# A fitted model's guesses for known or invented materials (not calculations)

Calculations on K7NaSn4Te20 in P21 with ML-r2SCAN+rVV10 yield a mean lattice thermal conductivity with one isotope of each element at 300 K by the Boltzmann equation in r2SCAN of 0.315 W/(m K).